Machine-learning estimates for known or invented materials:

ML-hybrid DFT (HSE06) gives AgBiS2 (P3m1) an estimated energy gap of 1.6 eV.
ML-hybrid DFT (HSE06) predicts that CuSb2F12 (P-1) has an estimated energy gap of 4.7 eV.
ML-hybrid DFT (HSE06) gives Fe5Ni3AgSe12S3 (P21, monoclinic) an estimated energy gap of 0.0 eV.
ML-hybrid DFT (HSE06) predicts that MgZn8Pd2Pt5O (P4/mmm, tetragonal) has an estimated energy gap of 0.0 eV.